ML-r2SCAN meta-GGA predicts that Cd2OS [Pnma] (at T = 300 K) has a volumetric heat capacity at constant volume of 1.9 MJ/(m³ K).